ML-r2SCAN predicts that DyCdGa (space group P-62m) has a phonon-limited resistivity at 300 K of 42.5 μΩ cm.
ML-r2SCAN+rVV10 predicts that a-Al₂O₃-TiO₂ (molar ratio 39.9:60.1) (remark: a learned potential made the glass) has a density of 3.55 g/cm³.
ML-r2SCAN+rVV10 gives the (011̄3) surface plane of In₂VTe₄ (space group P3̄m1) a surface energy of 0.43 J/m².
ML-r2SCAN+rVV10 with HSE06 band edges gives a film of PtTe₂ (0001) on CaPtF₆ (011̄2) (remark: this method failed a lab check) an electron barrier of 0.73 eV.
ML-r2SCAN+rVV10 predicts that amorphous Mg36Zr28La24W12 oxide (remark: a learned potential made the glass) has a Young's modulus of 102 GPa.
ML-r2SCAN gives Nd₂Ni₃Sn₅ (space group Ibam) a phonon-limited resistivity at 300 K of 31.4 μΩ cm.
ML-r2SCAN+rVV10 gives NaBi3O8 (space group P21/c) a formation energy of -1.07 eV per atom.
ML-r2SCANh predicts that PtS₂O₈ (space group P2₁3) has a static dielectric constant of 5.80.